Approximate values: calculated results with some random noise added.

Entry for Hg0.0625Zn0.6875Cd0.25Se/ZnSe on GaAs(001): approximate HSE06+SOC ΔEc (second layer relative to the first layer) = 0.4 eV.
If you need the ΔEc (top layer relative to the bottom layer) for the MoSSe/Mo0.5W0.5S2 vdW heterojunction, approximate r²SCAN+rVV10 with HSE06 band edges gives about 0.41 eV.
Here the upper-bound estimate of the three-dimensional migration energy barrier for interstitial In diffusion in aluminum nitride (P63mc, wurtzite, q=+1) (remark: r2SCAN's barrier changed by +0.47 eV from the smaller supercell to the larger, so it may not be converged in the cell's size) is given by approximate r2SCAN as about 1.7 eV.
The table lists the approximate HSE06 metastable transition level (6-/5-) above Ev for C on Al's site next to Ca on Al's site in α-Al2O3 (R-3c) (remark: C_Al–Ca_Al(-6) can rearrange into a lower defect; C_Al–Ca_Al(-6) has rearranged away from the named sites; the host may rearrange around C_Al–Ca_Al(-6); C_Al–Ca_Al(-6) may not be converged) as about 6.93 eV.
For the In-Cu pair (In_{Hf}–Cu_{i}) in baddeleyite-type hafnium oxide, we find the approximate PBE0 donor level (0/1+) above Ev to be about 3.45 eV.
The approximate r2SCAN value of the energy with respect to the main interfacial site when replacing germanium in the first atomic layer of Si0.5Ge0.5 for substitutional P on Ge or Si sites at the Si0.5Ge0.5/Si(001) interface (1.69×10¹⁴ cm⁻²) (remark: the alloy is an ordered stand-in) is about 0.05 eV.
